Calculated results with some random noise added

Within approximate HSE06, the 1NN complex of P substituting for In with Cd at a site normally held by In in zinc-blende InP (F-43m) is found to have a neutral-state association energy of 1.6 eV.
Arsenic substituting for nitrogen paired with beryllium in place of one gallium atom in wurtzite GaN (P63mc) was studied in approximate HSE06 (remark: As_N–Be_Ga(+4) can rearrange into a lower defect; As_N–Be_Ga(+4) has rearranged away from the named sites; As_N–Be_Ga(+4) may not be converged; As_N–Be_Ga can rearrange into a lower defect), where its ε(+4/+2) measured down from the conduction band edge equals 2.93 eV.